According to ML-r2SCAN, Be$_{2}$S$_{3}$ in R3m has a characteristic Debye temperature Θ of 555 K.
At the ML-r2SCAN level, CeK$_{3}$S$_{4}$Te$_{4}$V$_{2}$ in C2 shows a characteristic Debye temperature Θ of 158 K.
According to ML-r2SCAN, Mn$_{8}$MoTa$_{3}$ in I4/m has a characteristic Debye temperature Θ of 432 K.
At the ML-r2SCAN level, Au$_{2}$Cu$_{5}$ in R$\bar{3}$m shows a characteristic Debye temperature Θ of 247 K.